Within ML-r²SCAN on a learned potential's paths, O migration by the vacancy mechanism in MgTa4O11 (space group P6322) (charge: -2, path: the easiest) is found to have a migration barrier of 0.64 eV.
Within ML-DFT (r2SCAN), cubic RuCaGe₃ (space group Pm-3n) (remark: without LO-TO splitting) is found to have a top optical phonon of 261 cm⁻¹.
The (001) surface of LaPdBN (space group P4/nmm) was studied in ML-DFT (r2SCAN), where its work function equals 2.01 eV.
H in Al at 550 K was studied in ML-DFT (r2SCAN), where its free energy of segregation to grain boundaries equals -0.20 eV.
A (12-31)-oriented surface of hexagonal CuIrRhMg₃Y₃ (space group P-6) was studied in ML-DFT (r2SCAN), where its surface energy equals 1.17 J/m².
Within ML-DFT (r2SCAN), a dilute Y solute in fcc Cu is found to have a heat of solution from its element of 1.07 eV.
trigonal MgCl₂ (0001)/cubic Ag₂O (100) was studied in ML-r²SCAN+rVV10 (remark: this method failed a lab check), where its work of separation equals 0.32 J/m².
Within ML-r²SCAN+rVV10, orthorhombic Ta₈CsSi₂Te₈ (space group Amm2) is found to have a bulk modulus of 31.9 GPa.